Values estimated by a neural network for possibly hypothetical materials (not simulated directly)

crystal, symmetry, functional, product of resistivity and electron mean free path along the most favourable axis [×10⁻¹⁶ Ω m²]
Pd2Rh3, C2/m, ML-r2SCAN, 5.09
Sc3RhPdAl3Ge, P-6, ML-r2SCAN, 10.7